Y$_{3}$AlSi$_{3}$(001) [No. 63]
functional: ML-r²SCAN
work function Φ: 3.44 eV

ScAgSb2 [P4/nmm], (001) surface
functional: ML-r²SCAN+rVV10
work function Φ: 4.80 eV